ML-r²SCAN+rVV10 predicts that amorphous zirconium lutetium silicon oxide (Zr0.71Lu0.2Si0.09O1.9) (remark: a learned potential made the glass) has a formation energy per atom of -3.64 eV atom⁻¹.
ML-r²SCAN+rVV10 predicts that a-HfNbYON (19.9 at.% Hf, 9 at.% Nb, 7.2 at.% Y, 45.4 at.% O and 18.5 at.% N) (remark: a learned potential made the glass) has a formation energy per atom of -2.98 eV atom⁻¹.